Learned estimates of DFT results for real and hypothetical materials (not first-principles results)

With ML-r²SCAN+rVV10, we obtain for PaHBr6 in P-1 a m$_{dh}$* of 5.6 m0.

Calculations on Mg2GeS3 in Cc with ML-r2SCAN yield a piezoelectric voltage constant g$_{33}$ maximized over crystal orientation of 114 mV m/N.

Calculations on the junction between GaAs and In$_{0.4375}$Ga$_{0.5625}$As$_{0.5625}$P$_{0.4375}$ on InP(001) with ML-HSE06 + SOC yield an estimated band gap of In$_{0.4375}$Ga$_{0.5625}$As$_{0.5625}$P$_{0.4375}$ of 0.97 eV.

Calculations on PtK$_3$HS$_2$O$_6$Cl$_2$ in No. 36 with ML-r2SCAN yield a maximum thickness-mode electromechanical coupling coefficient k_t² of 1.19 %.

Calculations on PaMg$_2$Li$_3$S$_6$ in No. 12 with ML-HSE06 yield an estimated lowest direct bandgap including spin-orbit interaction of 3.16 eV.

Calculations on B4H10K2O12P4Zn2 in P-1 with ML-r²SCAN+rVV10 shifted to the HSE06 gap yield a long-wavelength index of refraction of 1.573.

Calculations on Ca$_2$SrBa$_3$Te$_6$ in No. 12 with ML-r²SCAN+rVV10 yield an energy separation between the two highest valence bands of 0.001 eV.

Calculations on CoMoV$_6$ in No. 123 with ML-r2SCAN yield a Young's modulus of elasticity of 162 GPa.